Estimates, from a fitted model

For each compound: ML-estimated static dielectric constant; ML-estimated bulk modulus B [gigapascals]; ML-estimated enthalpy of formation [eV/atom]; ML-estimated volume per atom [Å³]
Ba2TbNb0.9Ta0.1Ce0.018O6.036 (I4/m): 39, 142, -3.41, 15.17
Al0.73In0.27N: 10, 180, -1.18, 11.60
Rh0.05Mn1.95GeO4 (Fd-3m, cubic): 12, 164, -2.04, 11.15
Sc1.6Eu0.4O3: 19, 177, -3.86, 12.08
Ge4Te3N4O11: 8, 31.9, -0.99, 15.86
LaTiPO6: 19, 114, -3.26, 12.60
Zn2PtS4: 12, 66, -0.67, 19.28
Ba3YTa3O12: 30, 120, -3.39, 14.43
SrGeV2O8: 11, 69, -2.50, 13.55
Ba0.95Sr0.05TiO3: 340, 124, -3.45, 12.82
K3La2(AlO3)3: 13, 87, -3.17, 14.91
SrTi2FeO6: 120, 177, -3.00, 11.18
Ba2MgN2: 30, 49.4, -0.70, 22.3
As6Ca3MnNi6O25: 9, 98, -1.86, 12.02
Ca0.95Sr0.05MnO3: 40, 178, -2.58, 10.44
Sr2CuSi2O7: 7.9, 99, -2.95, 13.82
B0.83Y0.17VO4: 8, 56, -2.57, 12.63
Sc0.45Al0.55N: 21, 171, -1.82, 11.21
FeSc2Se4: 14, 66, -1.45, 23.4
Sr0.2Ba1.8TbNbCe0.018O6.04: 41, 141, -3.40, 15.17
Mg2Eu2Te5: 13, 35.8, -1.37, 31.7
O3Sn0.7SrTi0.3: 29, 160, -2.83, 12.78
AlWCl3O2: 6.1, 33.9, -1.93, 19.42
Ca3Mo7O28Sr5: 10, 74, -2.71, 14.09